CsTlGa2Cl8 in R-3 was studied in ML-r2SCAN+rVV10, where its electron band mass equals 0.78 m_0.

Within ML-r²SCAN, Al and Zr on each other's sites in Zr3AlC2 in P63/mmc (charge: 0) is found to have an antisite pair formation energy (nearby sites) of 3.31 eV.

a film of Sn(100) on Nb<sub>2</sub>C(01−11) was studied in ML-r2SCAN+rVV10 (remark: this method failed a lab check), where its ideal work of separation equals 2.36 J/m^2.

Within ML-r²SCAN, niobium pentoxide in No. 10 is found to have a bulk modulus B of 131 GPa.

Sr2AlZn5 in Cmcm was studied in ML-r²SCAN, where its ħω_p equals 3.44 eV.

Within ML-r2SCAN+rVV10, C18H20O8P2Sn in C2 is found to have an electron band mass of 5.1 m_0.

Within ML-r²SCAN, CsRbAg<sub>2</sub>S<sub>2</sub> in No. 18 is found to have an optical permittivity ε<sub>opt</sub> of 4.14.

CoAl(110) on TaB(111) (CrB structure) was studied in ML-r2SCAN+rVV10 (remark: this method failed a lab check), where its ideal work of separation equals 4.26 J/m^2.